Properties predicted by machine learning for real and hypothetical materials (not simulated directly).

ML-r2SCAN meta-GGA gives In₄Cu₃Ag in Pmma a cohesive energy including spin-orbit coupling of 3.0 eV atom⁻¹. ML-r2SCAN meta-GGA gives PtPdCo in C2/m a fractional change in magnetic moment per fractional change in volume of 0.3. ML-r2SCAN meta-GGA predicts that RuK₂F₆ in P4₂/mnm has an atomisation energy per atom of 4.0 eV atom⁻¹. ML-r2SCAN+rVV10 predicts that Pd₂Sr₃P₄ in R3̄m has a lowest plasmon frequency of 14 eV.